the a-Al<sub>0.9</sub>Be<sub>0.1</sub>O<sub>1.45</sub>/GaN insulator-semiconductor interface was studied in ML-r²SCAN with hybrid band edges (remark: a learned potential made the glass; this method failed a lab check), where its band offset CBM(Al<sub>0.9</sub>Be<sub>0.1</sub>O<sub>1.45</sub>) − CBM(GaN) equals 2.6 eV.

NiAs2 on 4H-SiC(0001) was studied in ML-r²SCAN, where its interfacial energy per unit area (γ<sub>int</sub>) equals 1.7 J m⁻².

Scandium vacancy (v<sub>Sc</sub>) diffusion in Al<sub>3</sub>Sc<sub>5</sub> (I4/mcm, no. 140) (path: the easiest) was studied in ML-r²SCAN on a learned potential's paths, where its migration energy ΔE<sub>m</sub> equals 0.6 eV.

Within ML-r²SCAN with HSE06 band edges, a terbium-on-strontium substitution in B<sub>2</sub>MgO<sub>5</sub>Sr (P2<sub>1</sub>/c, no. 14) (defect formation energy minimized over growth conditions) (remark: further charges may be stable) is found to have an energy of defect formation with the Fermi level at the gap centre of 0.0 eV.

Within ML-r²SCAN on a learned potential's paths, nitrogen vacancy (v<sub>N</sub>) diffusion in Hf<sub>7</sub>InN<sub>8</sub> (Fm-3m, no. 225) (path: the easiest) is found to have a migration energy ΔE<sub>m</sub> of 2.9 eV.

Within ML-r²SCAN, a neutral O vacancy in Ba2TiPoO6 (Fm-3m) (O-rich) is found to have a defect formation enthalpy ΔH<sub>f</sub> of 3.6 eV.

B<sub>2</sub>S<sub>4</sub>Zn (Fd-3m, no. 227) (absolute temperature 300 K) was studied in ML-r²SCAN, where its lattice thermal conductivity κ<sub>l</sub> in the absence of isotopic disorder equals 15 W/(m·K).

Al0.3125Ga0.6875As/Hg0.125Zn0.875S0.125Se0.875 on GaAs(001) was studied in ML-HSE06+SOC (remark: this method failed a lab check), where its band offset CBM(Hg<sub>0.125</sub>Zn<sub>0.875</sub>S<sub>0.125</sub>Se<sub>0.875</sub>) − CBM(Al<sub>0.3125</sub>Ga<sub>0.6875</sub>As) equals -0.4 eV.

Within ML-LDA, the (110) facet of aluminum antimonide (F-43m, no. 216) is found to have a γ<sub>surf</sub> of 0.8 J m⁻².

Within ML-r²SCAN+rVV10 with HSE06 band edges, Nb on Hf's site in Ho2HfS5 (Pnma) (in the growth that favours it most) (remark: further charges may be stable) is found to have an energy of defect formation with the Fermi level at the gap centre of 0.6 eV.

Within ML-r²SCAN+rVV10 with HSE06 band edges, monolayer α-In<sub>2</sub>Se<sub>3</sub> (tetrahedral In down) in contact with RhTe<sub>2</sub> (remark: this method failed a lab check) is found to have an n-type Schottky barrier height of 1.0 eV.

Within ML-r²SCAN and HSE06, BaCu<sub>2</sub>Nb<sub>2</sub>O<sub>8</sub> (P2<sub>1</sub>/c, no. 14) is found to have an ε<sub>∞</sub> of 4.1.

Within ML-r²SCAN with hybrid band edges, the a-Hf<sub>0.9</sub>Al<sub>0.1</sub>S<sub>1.95</sub>/GaN insulator-semiconductor interface (remark: a learned potential made the glass; this method failed a lab check) is found to have a band offset CBM(Hf<sub>0.9</sub>Al<sub>0.1</sub>S<sub>1.95</sub>) − CBM(GaN) of 1.0 eV.

Within ML-HSE06, O<sub>6</sub>RbRuW (Imma, no. 74) is found to have an estimated E<sub>gap</sub> of 1.8 eV.

monolayer WSe2 on RuO2(110) was studied in ML-r²SCAN+rVV10 with HSE06 band edges (remark: this method failed a lab check), where its n-type Schottky barrier height equals 1.6 eV.

Within ML-r²SCAN+rVV10, Ge<sub>7</sub>SnTe<sub>8</sub> (Fm-3m, no. 225) is found to have a formation energy of 0.0 eV atom⁻¹.